Estimated by a model fitted to DFT

Task: estimate the ML-predicted r2SCAN+rVV10 result for P63mc MoN(11-20) on Fm-3m K2Te(111) (remark: this method failed a lab check: work of separation).
Answer: work of separation 1.07 J/m²

Task: estimate the ML-predicted r2SCAN+rVV10 result for TiTe2(0001) [P-3m1] deposited on Bi2Te2S(0001) [R-3m] (remark: this method failed a lab check: work of separation).
Answer: work of separation 0.24 J/m²

Q: What does ML-predicted r2SCAN+rVV10 give for Na(110) on MgO(110) (rock salt structure) (remark: this method failed a lab check: a work of adhesion's change between two substrates)?
A: The work of separation is 1.08 J/m².

Q: What does ML-predicted r2SCAN+rVV10 give for MnIr(110) [P4/mmm] deposited on Ba2CaWO6(110) [I4/m] (remark: this method failed a lab check: work of separation)?
A: The work of separation is 1.78 J/m².